Machine-learning estimates, not calculations

When a terbium(10-10)/Al5C3N(0001) stack is calculated with ML-estimated r²SCAN+rVV10 (remark: this method failed a lab check: work of separation), the work of separation is 1.94 J/m².
We ran ML-estimated r²SCAN+rVV10 on P3121 Te(10-10) on I-42m Cu2CdSiTe4(110) and found that its work of separation is 0.39 J/m².
We ran ML-estimated r²SCAN+rVV10 on a Zr5Ge3(10-10)/scandium monoselenide (100) stack and found that its work of separation is 1.91 J/m².
When a CuBS2(101)/magnesium tungstate (110) stack is calculated with ML-estimated r²SCAN+rVV10, the work of separation is 0.66 J/m².
When P42/mnm RuO2(101) on P6322 Ni3N(0001) is calculated with ML-estimated r²SCAN+rVV10, the work of separation is 2.86 J/m².
When an indium(I) bromide (010)/lead sulfide (110) stack is calculated with ML-estimated r²SCAN+rVV10, the work of separation is 0.42 J/m².
When a ScNiBi(110)/barium bismuthate (010) stack is calculated with ML-estimated r²SCAN+rVV10, the work of separation is 2.55 J/m².
When a Zr5Si3(10-10)/sodium pentasulfide (110) stack is calculated with ML-estimated r²SCAN+rVV10 (remark: this method failed a lab check: work of separation), the work of separation is 3.58 J/m².
When a hexagonal niobium nitride (10-11)/LiZn(111) stack is calculated with ML-estimated r²SCAN+rVV10, the work of separation is 2.53 J/m².
When a ThGe(100)/indium(I) iodide (001) stack is calculated with ML-estimated r²SCAN+rVV10 (remark: this method failed a lab check: work of separation), the work of separation is 0.69 J/m².
When an iron(110)/rhombohedral lanthanum aluminate (01-12) stack is calculated with ML-estimated r²SCAN+rVV10 (remark: this method failed a lab check: work of separation), the work of separation is 1.48 J/m².
When a ThRh3(100)/SrZn2As2(10-11) stack is calculated with ML-estimated r²SCAN+rVV10 (remark: this method failed a lab check: work of separation), the work of separation is 3.03 J/m².
When a PdCoO2(0001)/trigonal germanium dioxide (10-10) stack is calculated with ML-estimated r²SCAN+rVV10 (remark: this method failed a lab check: work of separation), the work of separation is 3.84 J/m².
We ran ML-estimated r²SCAN+rVV10 on an iron(110)/RbYS2(11-20) stack (remark: this method failed a lab check: work of separation) and found that its work of separation is 1.31 J/m².
When a potassium fluoride (100)/lanthanum ferrite (100) stack is calculated with ML-estimated r²SCAN+rVV10, the work of separation is 0.52 J/m².
When a lanthanum dihydride (111)/BaO2H2(001) stack is calculated with ML-estimated r²SCAN+rVV10 (remark: this method failed a lab check: work of separation), the work of separation is 0.99 J/m².
We ran ML-estimated r²SCAN+rVV10 on a Mo3Al2C(100)/strontium selenide (100) stack (remark: this method failed a lab check: work of separation) and found that its work of separation is 1.08 J/m².
We ran ML-estimated r²SCAN+rVV10 on a Ti6Ge5(011)/BaMg2As2(0001) stack (remark: this method failed a lab check: work of separation) and found that its work of separation is 1.36 J/m².
We ran ML-estimated r²SCAN+rVV10 on Pm-3m TiIr3(111) on Fd-3m LuIr2(111) and found that its work of separation is 4.98 J/m².
We ran ML-estimated r²SCAN+rVV10 on a Mg4Ta2O9(0001)/strontium oxide (100) stack and found that its work of separation is 1.29 J/m².
We ran ML-estimated r²SCAN+rVV10 on a MgAu(100)/TmAu(100) stack and found that its work of separation is 2.78 J/m².
When Pnnm InS(100) on P42/ncm AuI(001) is calculated with ML-estimated r²SCAN+rVV10, the work of separation is 0.13 J/m².
We ran ML-estimated r²SCAN+rVV10 on a rubidium hexachlorotellurate (111)/calcium iodide (0001) stack and found that its work of separation is 0.16 J/m².
We ran ML-estimated r²SCAN+rVV10 on a molybdenum disilicide (110)/indium monosulfide (010) stack (remark: this method failed a lab check: work of separation) and found that its work of separation is 1.56 J/m².
We ran ML-estimated r²SCAN+rVV10 on a strontium disulfide (112)/strontium hafnate (010) stack and found that its work of separation is 1.19 J/m².
We ran ML-estimated r²SCAN+rVV10 on a PdCoO2(01-12)/indium phosphide (100) stack (remark: this method failed a lab check: work of separation) and found that its work of separation is 1.88 J/m².
We ran ML-estimated r²SCAN+rVV10 on a lanthanum(001)/polar orthorhombic hafnia-type hafnium oxide (110) stack (remark: this method failed a lab check: a work of adhesion's change between two substrates) and found that its work of separation is 1.85 J/m².
When an iron platinum (001)/platinum(111) stack is calculated with ML-estimated r²SCAN+rVV10, the work of separation is 5.19 J/m².
When I4/mmm TiAl3(001) on Fm-3m ErAs(100) is calculated with ML-estimated r²SCAN+rVV10, the work of separation is 1.86 J/m².
We ran ML-estimated r²SCAN+rVV10 on a zirconium disilicide (001)/Bi4Se3(0001) stack and found that its work of separation is 0.7 J/m².
When P21 HfZrO4(10-2) [ferroelectric hafnia (210)] on R-3 MgTiO3(01-12) is calculated with ML-estimated r²SCAN+rVV10, the work of separation is 2.11 J/m².
When a copper germanium telluride (010)/calcium oxide (100) stack is calculated with ML-estimated r²SCAN+rVV10 (remark: this method failed a lab check: work of separation), the work of separation is 0.38 J/m².